Q: What does ML-r2SCAN+rVV10 with HSE06 band edges give for the ScAlCO (01-12) [R-3m]/strontium carbonate (101) [Pnma] heterointerface?
A: The VBO (ScAlCO − SrCO<sub>3</sub>) is 4.49 eV.

Q: What does ML-DFT (r2SCAN) give for Sr3SbN (space group P63/mmc)?
A: The G is 25.9 GPa.

Q: What does ML-DFT (r2SCAN) give for a-Ag<sub>7</sub>Sb<sub>30</sub>Se<sub>25</sub>S<sub>38</sub> (remark: a learned potential made the glass)?
A: The low-frequency dielectric constant is 21.7.

Task: estimate the ML-r2SCAN+rVV10 result for barium calcium tungstate (001) [I4/m] grown on potassium chloride (100) [Fm-3m] (remark: this method failed a lab check).
Answer: work of interfacial separation 0.72 J/m2

Q: What does ML-r2SCAN+U and HSE06 give for MoFeAsO6 (space group Cmce)?
A: The electronic part of the relative permittivity (ε<sub>el</sub>) is 5.36.

Task: estimate the ML-r2SCAN+rVV10 with HSE06 band edges result for the copper aluminum ditelluride (110) [I-42d]/indium monoselenide (0001) [P6<sub>3</sub>/mmc] heterointerface.
Answer: VBO (CuAlTe<sub>2</sub> − InSe) 0.42 eV

Task: estimate the ML-DFT (r2SCAN) result for Sr<sub>4</sub>Zr<sub>3</sub>Ge<sub>2</sub>B<sub>9</sub>Sb<sub>3</sub> (space group #55).
Answer: ΔE<sub>f</sub> -0.75 eV atom⁻¹

Q: What does ML-DFT (r2SCAN) give for the mercury difluoride(021) surface (space group #60)?
A: The E<sub>vac</sub> − E<sub>VBM</sub> is 8.03 eV.

Q: What does ML-DFT (r2SCAN) give for the Ba<sub>3</sub>Pd<sub>3</sub>Ga<sub>8</sub>(101) surface (space group #71)?
A: The surface energy σ is 0.75 J/m2.

Q: What does ML-DFT (r2SCAN) give for SiO<sub>2</sub>/HfO<sub>2</sub> (amorphous, oxide dipole layer with Tl/Th = 50/50) (remark: a learned potential made the glass; this method failed a lab check; the HfO2 is largely crystalline)?
A: The ΔV<sub>th</sub> is -0.749 V.

Task: estimate the ML-DFT (r2SCAN) result for CsNaPo (space group #129) (temperature: 300).
Answer: r2SCAN-BTE orientationally averaged lattice thermal conductivity at room temperature in the isotopically pure limit 1.03 W/mK

Task: estimate the ML-DFT (r2SCAN) result for Ba<sub>2</sub>CaTi<sub>2</sub>O<sub>7</sub> (space group #42) (temperature: 300).
Answer: r2SCAN-BTE orientationally averaged lattice thermal conductivity at room temperature in the isotopically pure limit 3.6 W/mK